Estimates, from a fitted model

MnSi₀.₉₄Ge₀.₀₆: ML-estimated hardness = 13.2 GPa
Cu2P: ML-estimated formation energy = -0.08 eV/atom
AuCe₂SV₂: ML-estimated volume per atom = 18.77 Å³
BaNd₄O₇: ML-estimated thermal conductivity = 1.17 W/(m K)
As₂Os₂Sr: ML-estimated Debye temperature = 240 K
Ga₂MgTe₄: ML-estimated high-frequency dielectric constant = 6.1
CaCo₀.₁₄₈₈Cu₁.₇₁₁₂P₂: ML-estimated Debye temperature = 400 K
ClCo₂CsF₈: ML-estimated formation energy = -1.94 eV/atom
Li0.12Na0.88PS2: ML-estimated energy gap = 3.8 electron volts
trigonal EuZn₁.₉₆Cd₀.₀₄Sb₂ (No. 164): ML-estimated energy gap = 0.49 electron volts
BBr (I41/amd): ML-estimated formation energy = -0.27 eV/atom
MnAsIr (P-62m): ML-estimated lattice constant = 0.71 nm
CsK₂P: ML-estimated electron affinity = 0.8 eV
Fe₀.₉₉₃₄Ti₀.₀₀₁₈Mn₀.₀₀₂₈S₀.₉₆₁₉Se₀.₀₄₀₁: ML-estimated linear thermal expansion coefficient = 17 10⁻⁶/K
Pt5.1Rh0.9: ML-estimated hardness = 0.78 GPa
hexagonal P₄Pd₅ (No. 186): ML-estimated thermal conductivity = 10.3 W/(m K)